Properties predicted by machine learning.

| Crystal | Symmetry | System | Functional | Result |
|---|---|---|---|---|
| dysprosium pyrogermanate pyrochlore | - | T/K = 300 | ML-r2SCAN meta-GGA | isotopically pure lattice thermal conductivity 6.1 W/(m K) |
| ThFeSi | I4_1md | - | ML-r2SCAN meta-GGA | shear modulus 42.0 GPa |